SrCa₆CdO₈ [I222] by ML-r2SCAN => ΔE(VB1–VB2) 0.007 eV
Bi₁₆Te₁₄SeS₇O₂ [P2₁/c] by ML-r2SCAN+rVV10 => V/N 30.0 Å^3/atom
Ti2Ga3Ni [R-3m] by ML-r2SCAN => density 6.97 g/cm3
Cu₁₀Te₃P₃S₂N₂ [P4/nmm] by ML-r2SCAN => interband ε_2 at 1 eV 12.1
ZnRhScO₄ [C2/c], at a temperature of 300 K by ML-r2SCAN+U => heat-capacity-weighted anharmonic phonon linewidth as a percentage of frequency 0.93
NaPaF₆ [Cmme] by ML-r2SCAN+rVV10 => total magnetic moment per atom 0.000 μB per atom
SrPt2B2 [Fddd] by ML-r2SCAN => longitudinal wave velocity 4.49 km/s
AuNaO2 [P-421m] by ML-r2SCAN+rVV10 shifted to the HSE06 gap => optical birefringence (λ → ∞) 0.43